SrSc2O4 in P21/m, at 300 K by ML-r2SCAN → lattice thermal conductivity without isotope scattering 8.4 W/m·K
TlScS₂ in R3̄m, at 300 K by ML-r²SCAN+rVV10 → lattice thermal conductivity without isotope scattering 2.29 W/m·K
Tl₂Ba₂Bi₂Mn₁₁F₃₄ in P1̄, temperature: 300 by ML-r2SCAN → isotope-pure κ_ph at T = 300 K, averaged over directions (BTE, r2SCAN) 0.88 W/m·K
Sr3FeN3 in Cmcm, at 300 K by ML-r2SCAN → lattice thermal conductivity without isotope scattering 4.1 W/m·K
CuZrNO in P2₁/c, at 300 K by ML-r2SCAN → lattice thermal conductivity without isotope scattering 4.6 W/m·K
Ti₂B₄RuO₁₂ in P3₁21, at 300 K by ML-r2SCAN → lattice thermal conductivity without isotope scattering 6.6 W/m·K
CsGdS₂ in P6₃/mmc by ML-r2SCAN → isotope-pure κ_ph at T = 300 K, averaged over directions (BTE, r2SCAN) 3.6 W/m·K
NaErO₂ in R3̄m, at 300 K by ML-r2SCAN → lattice thermal conductivity without isotope scattering 9.2 W/m·K
Er₁₄Tl₉Fe₂I₂₇Br₆ in P3̄m1, at 300 K by ML-r²SCAN+rVV10 → lattice thermal conductivity without isotope scattering 0.40 W/m·K
dysprosium gallium garnet in P2₁/c, at 300 K by ML-r2SCAN → lattice thermal conductivity without isotope scattering 5.7 W/m·K
Nd6SnWO16 in P21/c, temperature: 300 by ML-r2SCAN → isotope-pure κ_ph at T = 300 K, averaged over directions (BTE, r2SCAN) 2.35 W/m·K
Li₆CdGe₃Te₂S₈ in C2 by ML-r²SCAN+rVV10 → isotope-pure κ_ph at T = 300 K, averaged over directions (BTE, r2SCAN) 2.88 W/m·K